hexagonal InGaO3(10-12) on top of M'-GdTaO4(001) by ML-r²SCAN+rVV10 (remark: this method failed a lab check) => W_sep 2.00 J m⁻²
nickel ruthenium antimonide (Ni2RuSb) (Fm-3m), paired Ni-on-Ru and Ru-on-Ni antisites, charge: 0 by ML-r²SCAN => ΔE for site exchange of a nearby atom pair -0.09 eV
intermetallic Cu13Ni6Ru13 (Cm) by ML-r²SCAN, quasi-harmonic to first order => α_V/3 at 300 K (r2SCAN) 10.1 10⁻⁶/K
barium oxide (Ba3O4) (P42/mbc) by ML-GW (G0W0 from r²SCAN) => estimated electronic band gap 4.08 eV
In7Cu2Te8PbAu (P21/m), temperature: 300 by ML-r²SCAN+rVV10 => directionally averaged lattice thermal conductivity κ_l at 300 K for a monoisotopic composition (Peierls–Boltzmann equation, r2SCAN) 0.39 W/(m K)
Sb6MnTe10 (Pm) by ML-r²SCAN+rVV10 and PBEsol+U => low-frequency dielectric constant 103
zirconium rhodium platinum boride (Zr2Rh5PtB) (Pm) by ML-r²SCAN => bare plasma frequency ω_pl 3.22 eV
Y4Sb3AsO16 (R3m) by ML-r²SCAN => electronic dielectric permittivity ε_el (r2SCAN meta-GGA) 3.94
AlxGa1−xAs (x = 0.3125)–AlSb heterointerface (substrate: AlAs(001)) by ML-HSE06 with spin–orbit coupling (remark: this method failed a lab check) => conduction band step from Al0.3125Ga0.6875As to AlSb -0.19 eV
tantalum niobium carbide (TaNb4C4) (P4/mmm) by ML-r²SCAN+rVV10 => bulk elastic modulus 285 GPa
amorphous Zr81C19 oxide by ML-r²SCAN (remark: a learned potential made the glass) => DC dielectric constant 20.7
lithium thallium rhodium chloride (LiTl2RhCl6) (P-3m1) by ML-r²SCAN+rVV10 => estimated electronic band gap 1.91 eV
fluorite-type HgF2(100) on top of tetragonal TeO2(110) by ML-r²SCAN+rVV10 (remark: this method failed a lab check) => W_sep 0.93 J m⁻²
zinc calcium ruthenium oxide (Zn2CaRuO6) (P21/c), (100) surface plane by ML-r²SCAN => surface energy γ 0.89 J m⁻²
fcc Cr, dilute limit of Pt doping by ML-r²SCAN => ΔH_sol (elemental solute reference) -0.36 eV
ScCu2Ga/GaN(000-1) by ML-r²SCAN => interface energy per unit area 0.00 J m⁻²
non-crystalline Ge42Te10Se48 by ML-r²SCAN with HSE06's shift (remark: a learned potential made the glass; this method failed a lab check) => estimated Tauc gap energy E_T 0.98 eV
SiC(110) (F-43m)/trigonal SiO2(10-11) stack, lattice match 2 by ML-r²SCAN+rVV10 with HSE06 band edges => valence band step from SiO2 to SiC 2.85 eV
intermetallic ZrTiCu2Sn4 (P4mm) by ML-r²SCAN => E_f -0.23 eV/atom
Mn (P4132), dilute Sn solute by ML-r²SCAN => ΔH_sol (elemental solute reference) -0.06 eV
gold indium telluride (AuIn3Te5) (P1), paired Au-on-Te and Te-on-Au antisites, charge: 0 by ML-r²SCAN+rVV10 => ΔE for site exchange of a nearby atom pair 1.52 eV
CaSi2 on ZnO(0001) by ML-r²SCAN => interface energy per unit area -4.19 J m⁻²
hexagonal NiSb(0001) on top of α-SrTa2O6(100) by ML-r²SCAN+rVV10 (remark: this method failed a lab check) => W_sep 1.14 J m⁻²
Cu4Mo2S5O5 (Cmce) by ML-r²SCAN+U (remark: without LO-TO splitting) => highest Γ-point phonon frequency 852 cm^-1
a-Ta0.9Si0.1O2.45/GaSb gate stack by ML-r²SCAN with hybrid band edges (remark: a learned potential made the glass; this method failed a lab check) => conduction band step from GaSb to Ta0.9Si0.1O2.45 1.32 eV
monoclinic TaAs2(20-1) on top of monoclinic HfO2(111) by ML-r²SCAN+rVV10 with HSE06 band edges (remark: this method failed a lab check) => barrier height Φ_Bn 2.05 eV
amorphous SiO2/HfO2 with an oxide layer of Ho, at 10.9×10¹⁴ cations/cm² by ML-r²SCAN (remark: a learned potential made the glass; this method failed a lab check; the HfO2 is largely crystalline) => threshold voltage shift -0.340 V
MgHg3Se2S2 (I-42m) by ML-HSEsol => estimated electronic band gap 0.90 eV
C7H9NO6S (010) (P-1) by ML-r²SCAN => surface energy γ 0.12 J m⁻²
cubic RbBr(100) on top of cubic ScNiBi(100) by ML-r²SCAN+rVV10 (remark: this method failed a lab check) => W_sep 0.64 J m⁻²
CaCu5-type YCo5(10-10) on top of chalcopyrite AgGaTe2(110) by ML-r²SCAN+rVV10 with HSE06 band edges (remark: this method failed a lab check) => barrier height Φ_Bn 0.32 eV
hafnium manganese carbide (HfMn2C2) (P63/mmc) by ML-r²SCAN (remark: without LO-TO splitting) => highest Γ-point phonon frequency 700 cm^-1